Estimates, from a fitted model

For each compound: ML-estimated band gap [eV]; ML-estimated formation enthalpy [eV/atom]
WNa₂S₄ 2.44 -0.93
Pb2WS5 2.01 -0.53
Ag1.8142Li0.1158Zn0.98Si1.03S4 3.15 -0.67
Rh₄OsS₈ 0.50 -0.53
CsPbBr₂.₁₅Cl₀.₈₅ 2.45 -1.48
InPGeSe 1.13 -0.37
CuOSmTe 2.19 -1.99
Cs₃Sb₀.₇₆Bi₁.₂₄Br₉ [P3̄m1] 2.43 -1.33